Sr₃LaB₂₄ (Cmmm), (201) surface
functional: an ML model of the study of adsorption in HSE06 (starting from r2SCAN's structures)
ΔE_ads(OH) at the HSE06 level: -1.8 eV

TaTe₂Cl₂ (2L)
functional: ML-r2SCAN+rVV10
remark: this method failed a lab check
work of adhesion: 0.25 J/m²

Pt2TiO6 (C2/m)
functional: ML-r2SCAN+rVV10
estimated band gap E_g: 1.2 eV

BeGeMoO6 (Pbcn)
functional: ML-HSE
formation energy: -2.0 eV/atom

Au(O₂)F (C222₁)
functional: ML-r2SCAN+rVV10
B_0: 45 GPa

ZrBeSi2B2O10 (P-1), (1-10) surface
functional: ML-GGA-PBEsol
IP: 7.3 eV

melt-quenched amorphous AsSbTe₃
functional: ML-r2SCAN+D3
remark: a learned potential made the glass
formation energy E_f: 0.1 eV/atom

CaPt–a-HfO₂ interface
functional: ML-r²SCAN
remark: a learned potential made the glass
ideal work of separation with unrelaxed surfaces: 2.4 J/m²

amorphous Se48Mg40Al12 oxynitride with 30% N
functional: ML-HSE
remark: a learned potential made the glass
estimated bandgap energy with band tails included: 3.6 eV

Rb₃Bi₃ZrS₈ (Aea2), temperature: 300
functional: ML-r2SCAN+rVV10
κ_L (avg., isotopically pure, 300 K, r2SCAN-BTE): 0.8 W/mK

C10H4Cl2N4S4 (P21/c)
functional: ML-r2SCAN+rVV10
elastic shear modulus: 6 GPa

BeSc₂Se₄ (Pnma)
functional: ML-r²SCAN
electron band mass: 0.8 m₀

Ti4PH8Pd8O3 (P21/c)
functional: ML-r2SCAN+rVV10
formation energy: -0.9 eV/atom

GaSbO₄ (I4₁md), (100) surface, from the bulk band edges
functional: ML-r²SCAN
IP: 8.2 eV

Ba3CaU2Cu2S10 (P21/c)
functional: ML-r2SCAN+rVV10
valence-band hole effective mass: 6 m₀

Ti₃Sn–a-Al₂O₃ interface
functional: ML-r²SCAN
remark: a learned potential made the glass; this method failed a lab check
effective workfunction Φ_eff: 3.9 eV

Ca8Mg6Zr3O20 (Cmc21)
functional: ML-r2SCAN, quasi-harmonic to first order
direction-averaged linear expansion coefficient α_L(300 K) computed with the r2SCAN functional: 10 ppm/K

NaSbO₂ (C2/c), (110) surface, from the bulk band edges
functional: ML-r²SCAN
IP: 4.2 eV

Hf4TiN4 (I4/m)
functional: ML-r2SCAN, from the Fermi surface
direction-averaged plasma frequency: 3.7 eV

melt-quenched amorphous Mg-Si-O (cation ratio Mg:Si = 55:45)
functional: ML-HSE
remark: a learned potential made the glass
estimated bandgap energy with band tails included: 5.3 eV

Zr (P6₃/mmc), Mn at infinite dilution
functional: ML-r²SCAN
solution energy relative to the elemental solute: 0.4 eV

Cr₃Al–a-ZrO₂ interface
functional: ML-r²SCAN
remark: a learned potential made the glass; this method failed a lab check
effective workfunction Φ_eff: 3.9 eV

Sr₂ZrSnHf₂O₁₀ (P1̄)
functional: ML-HSE
total (electronic + ionic) dielectric constant: 19

R-3c AlF3(10-14) on F-43m VFeSb(110)
functional: ML-r2SCAN+rVV10 with HSE06 band edges
valence band lineup (film measured from the substrate): -6.7 eV